SrLaIr₄ (F-43m, #216)
functional: ML-r2SCAN
predicted band-gap energy: 0.0 eV

C15H17BrO3S (P-3m1)
functional: ML-r2SCAN+rVV10
predicted band-gap energy: 3.8 eV

NaBi(SO4)2 (P-1)
functional: ML-r2SCAN
hole effective mass: 4 m_0

Ba2P2O7 (P-1)
functional: ML-r2SCAN
conduction-band effective mass: 0.5 m_0

BL HfTiSe₄
functional: ML-r2SCAN+rVV10
remark: this method failed a lab check
work of adhesion (Wad): 0.31 J m⁻²

NaEuS₂(10-14) (R-3m, #166)
functional: ML-RPBE
nitrogen adsorption energy calculated with the RPBE functional: 1.8 eV

NaRhP (Pnma), (101) surface
functional: ML-RPBE
oxygen adsorption energy calculated with the RPBE functional: 0.1 eV

Mg₄Te₃S (R-3m, #166)
functional: ML-HSE06 with spin-orbit coupling where it matters, over all directions
conduction-band effective mass: 0.3 m_0

BaPr2Lu2O7 (P21)
functional: ML-r2SCAN, without spin-orbit coupling, over all directions
conduction-band effective mass: 1.8 m_0

Pd(111)/rock salt-structured MgO(001) stack
functional: ML-r2SCAN+rVV10 with HSE06 band edges
φBn: 4.1 eV

LiZn₄H₅(BH₄)₄ (P-4, #81)
functional: ML-r2SCAN
formation energy: -0.1 eV/atom

interface between a-Ti₀.₉Sc₀.₁O₁.₉₅ and 1L-MoSe₂
functional: ML-r2SCAN with hybrid band edges
remark: a learned potential made the glass; this method failed a lab check
conduction band offset ΔEc (positive if lower in MoSe₂): 0.1 eV